Properties predicted by machine learning for materials that may not exist (not first-principles results)

[ML-r2SCAN] Eu2SiO3I2 (No. 40), at 300 K: lattice thermal conductivity along the c axis = 0.76 W/(m K)